| Formula | Symmetry | System | Method | Remark | Result |
|---|---|---|---|---|---|
| BaV on amorphous Al2O3 | - | - | ML-r2SCAN | a learned potential made the glass; this method failed a lab check | effective work function (EWF) 3.24 eV |
| glassy Se-Te-Ga-Sb (24 at.% Te, 7 at.% Ga and 6 at.% Sb, balance Se) | - | - | an ML model of a learned potential | - | ρ 4.86 g cm⁻³ |
| ZrO2 with a crystalline Al3Ru overlayer, interfacial oxygen 7 nm⁻² | - | - | ML-r2SCAN | a learned potential made the glass; this method failed a lab check | effective work function (EWF) 3.59 eV |
| monolayer α-In2Se3 (tetrahedral In down) on Mg(10-10) | - | - | ML-r²SCAN+rVV10 | - | unrelaxed work of separation W_sep 1.10 J m⁻² |
| RbAu3SeO | Pm | at 300 K | ML-r2SCAN | - | lattice thermal conductivity without isotope scattering 0.62 W/mK |
| InAs/In0.0625Al0.3125Ga0.625As0.125Sb0.875 on InP(001) | - | - | ML-HSE06 + spin-orbit coupling | this method failed a lab check | conduction band discontinuity ΔE_c (positive if higher in In0.0625Al0.3125Ga0.625As0.125Sb0.875) 1.12 eV |
| TiCr2Ni7Rh7Se32 | P4/mmm | (105) surface | ML-r2SCAN | - | hydrogen adsorption energy calculated with the r²SCAN functional -0.33 eV |
| P42/mnm TiO2(100) on I4/mcm TlInTe2(100) | - | - | ML-r²SCAN+rVV10 with HSE06 band edges | - | valence band discontinuity ΔE_v (positive if higher in TiO2) -2.60 eV |
| Ba3HgTe2O9 | P-3m1 | - | ML-r2SCAN | - | formation enthalpy -1.93 eV atom⁻¹ |
| Sr0.5Ca0.5HfO3/SrTiO3 heterojunction on PbSnO3(001) | - | - | an ML model of a dielectric-dependent hybrid + spin-orbit coupling | this method failed a lab check | valence band discontinuity ΔE_v (positive if higher in Sr0.5Ca0.5HfO3) -0.88 eV |
| Zr5In4Sn5Sb9 | Pmmm | - | ML-r2SCAN | - | average linear thermal expansion coefficient at room temperature 13.0 ×10⁻⁶ K⁻¹ |
| InGa2As3 | Cc | Be-on-Ga substitution | an ML model of the study of a defect (r²SCAN+rVV10, against HSE06's band edges) | further charges may be stable | defect formation energy at mid-gap under the most favorable growth conditions 0.15 eV |